compound, symmetry, functional, elastic constant C11 [GPa]
tetragonal BiCoNb4, P4/mcc, ML-DFT-r2SCAN, 237
tetragonal AlRhTm, I-42d, ML-DFT-r2SCAN, 142